Surrogate-model predictions

* Pm-3m Ni3Ge(111) on Pnma IrSi(101): surrogate r2SCAN+rVV10 work per unit area to separate the interface into two free surfaces 3.64 J/m²
* Pm-3m TiTc(111) on R-3m Sb2Te2Se(0001): surrogate r2SCAN+rVV10 (remark: this method failed a lab check: work of separation) work per unit area to separate the interface into two free surfaces 2.53 J/m²
* I4/mmm MoSi2(001) on P-3m1 SnSe2(0001): surrogate r2SCAN+rVV10 (remark: this method failed a lab check: work of separation) work per unit area to separate the interface into two free surfaces 1.28 J/m²
* P-3m1 Ti2O(0001) on P63mc InN(10-10): surrogate r2SCAN+rVV10 (remark: this method failed a lab check: work of separation) work per unit area to separate the interface into two free surfaces 4.47 J/m²
* P6_3/mmc Ti2AlC(0001) deposited on R-3c LaCuO3(01-12): surrogate r2SCAN+rVV10 work per unit area to separate the interface into two free surfaces 8.73 J/m²
* Im-3m Mo(110) deposited on Cmcm VB(010): surrogate r2SCAN+rVV10 work per unit area to separate the interface into two free surfaces 6.09 J/m²
* C2/m Ni3Sn4(001) deposited on P6_3/mmc Zr(10-11): surrogate r2SCAN+rVV10 work per unit area to separate the interface into two free surfaces 3.35 J/m²
* R-3m CuInO2(01-12) deposited on R-3c Al2O3(01-12): surrogate r2SCAN+rVV10 work per unit area to separate the interface into two free surfaces 1.17 J/m²
* I41md TaP(001) on F-43m ZnSe(110): surrogate r2SCAN+rVV10 (remark: this method failed a lab check: work of separation) work per unit area to separate the interface into two free surfaces 2.32 J/m²
* Fm-3m ThSe(100) deposited on Fd-3m Si(100): surrogate r2SCAN+rVV10 (remark: this method failed a lab check: work of separation) work per unit area to separate the interface into two free surfaces 1.7 J/m²
* P2_13 CoSi(110) deposited on F-43m GaSb(110): surrogate r2SCAN+rVV10 (remark: this method failed a lab check: work of separation) work per unit area to separate the interface into two free surfaces 1.44 J/m²
* Au(111)/tugarinovite-structured WO2(111) interface: surrogate r2SCAN+rVV10 (remark: this method has passed no lab check, and failed one on pairs that react) reversible work per unit area to separate the interface into two free surfaces 1.34 J/m²
* P-3m1 MgBe2N2(10-11) deposited on C2/c SrAl4O7(100): surrogate r2SCAN+rVV10 work per unit area to separate the interface into two free surfaces 0.74 J/m²
* P6_3/mmc Er(0001) deposited on P6_3/mcm Ti5Si3(0001): surrogate r2SCAN+rVV10 work per unit area to separate the interface into two free surfaces 2.98 J/m²
* Pm-3m TmTl(110) deposited on Im-3m Na(100): surrogate r2SCAN+rVV10 work per unit area to separate the interface into two free surfaces 0.85 J/m²
* P6/mmm YCu5(10-10) on P-6m2 MoP(10-10): surrogate r2SCAN+rVV10 work per unit area to separate the interface into two free surfaces 3.34 J/m²
* P-3m1 Ni2In3(10-10) on P63/mmc AuSn(0001): surrogate r2SCAN+rVV10 work per unit area to separate the interface into two free surfaces 2.35 J/m²
* Fm-3m Rh(110) deposited on Fd-3m Bi2Sn2O7(110): surrogate r2SCAN+rVV10 (remark: this method failed a lab check: work of separation) work per unit area to separate the interface into two free surfaces 1.58 J/m²
* Pm-3m SrTiO3(110) on Pnma LaGaO3(001): surrogate r2SCAN+rVV10 work per unit area to separate the interface into two free surfaces 3.06 J/m²
* P-6m2 WC(11-20) on P63/mmc Ru(10-11): surrogate r2SCAN+rVV10 work per unit area to separate the interface into two free surfaces 6.21 J/m²
* R-3m CuRhO2(10-14) deposited on Fm-3m Rb2O(110): surrogate r2SCAN+rVV10 work per unit area to separate the interface into two free surfaces 1.37 J/m²
* P42/nmc Nb4O5(201) on I41/amd ScVO4(100): surrogate r2SCAN+rVV10 (remark: this method failed a lab check: work of separation) work per unit area to separate the interface into two free surfaces 1.73 J/m²
* F-43m BeTe(111)B deposited on P-3m1 CaMg2Sb2(0001): surrogate r2SCAN+rVV10 work per unit area to separate the interface into two free surfaces 0.9 J/m²
* R-3m MoB2(01-12) deposited on Fd-3m NdPt2(110): surrogate r2SCAN+rVV10 work per unit area to separate the interface into two free surfaces 3.13 J/m²
* P6/mmm SrPd5(0001) deposited on P6_3/mmc Mg(0001): surrogate r2SCAN+rVV10 work per unit area to separate the interface into two free surfaces 3.83 J/m²
* Fm-3m Al(110) deposited on Fm-3m Ir2P(111): surrogate r2SCAN+rVV10 work per unit area to separate the interface into two free surfaces 3.64 J/m²
* Sc(0001) on CoSi2(110) (fluorite structure): surrogate r2SCAN+rVV10 (remark: this method has passed no lab check, and failed one on pairs that react) reversible work per unit area to separate the interface into two free surfaces 4.26 J/m²
* Cmcm TaB(111) deposited on Pm-3m SrZrO3(100): surrogate r2SCAN+rVV10 (remark: this method failed a lab check: work of separation) work per unit area to separate the interface into two free surfaces 1.7 J/m²
* P6_422 TaSi2(10-11) deposited on Pm-3m HfRu(110): surrogate r2SCAN+rVV10 work per unit area to separate the interface into two free surfaces 4.21 J/m²
* Fm-3m NbN(100) deposited on Pm-3m SrMg(110): surrogate r2SCAN+rVV10 work per unit area to separate the interface into two free surfaces 1.54 J/m²
* P6_3/mcm Hf5Si3(10-10) deposited on I-43d Y2C3(100): surrogate r2SCAN+rVV10 work per unit area to separate the interface into two free surfaces 3.19 J/m²
* I2_13 Hg3S2Cl2(100) deposited on I-42d CuInTe2(001): surrogate r2SCAN+rVV10 work per unit area to separate the interface into two free surfaces 0.91 J/m²